Estimates for ideal, clean interfaces

Task: estimate the ML-predicted r²SCAN+rVV10 result for Ag2GeS3(110) [Cmc21]/SrF2(111) [Fm-3m].
Answer: work of separation W_sep 0.37 J/m2

Task: estimate the ML-predicted r²SCAN+rVV10 result for ZrTe2(0001) [P-3m1]/Ru(10-10) [P63/mmc].
Answer: work of separation W_sep 1.75 J/m2

Q: What does ML-predicted r²SCAN+rVV10 give for YPt3(111) [Pm-3m]/CuAlSe2(103) [I-42d] (remark: this method failed a lab check: work of separation)?
A: The work of separation W_sep is 1.96 J/m2.

Task: estimate the ML-predicted r²SCAN+rVV10 result for Pt2Ge3(100) [Pnma]/ZnF2(100) [P42/mnm] (remark: this method failed a lab check: work of separation).
Answer: work of separation W_sep 0.59 J/m2

Task: estimate the ML-predicted r²SCAN+rVV10 result for LaCu2(10-10) [P6/mmm]/TiH2(101) [I4/mmm].
Answer: work of separation W_sep 1.82 J/m2

Q: What does ML-predicted r²SCAN+rVV10 give for YGe3(010) [Cmcm]/Si(100) [Fd-3m] (remark: this method failed a lab check: work of separation)?
A: The work of separation W_sep is 3.19 J/m2.

Task: estimate the ML-predicted r²SCAN+rVV10 result for Im-3m Nb(110) on Fm-3m Xe(110) (remark: this method failed a lab check: work of separation).
Answer: work of separation W_sep 0.2 J/m2

Task: estimate the ML-predicted r²SCAN+rVV10 result for Mo(110) [Im-3m]/CuSe2(101) [Pnnm].
Answer: work of separation W_sep 3.75 J/m2

Q: What does ML-predicted r²SCAN+rVV10 give for Rb3AuO(100) [Pm-3m]/K2HgO2(001) [I4/mmm]?
A: The work of separation W_sep is 0.37 J/m2.

Q: What does ML-predicted r²SCAN+rVV10 give for SmRh(100) [Pm-3m]/NaInS2(10-14) [R-3m] (remark: this method failed a lab check: work of separation)?
A: The work of separation W_sep is 1.99 J/m2.

Task: estimate the ML-predicted r²SCAN+rVV10 result for Nb2AlC(10-10) [P63/mmc]/Tb(0001) [P63/mmc].
Answer: work of separation W_sep 2.83 J/m2

Task: estimate the ML-predicted r²SCAN+rVV10 result for the Au(111)/Mo-ended Mo3Si(110) interface (remark: this method has passed no lab check, and failed one on pairs that react).
Answer: work of separation W_sep 3.38 J/m2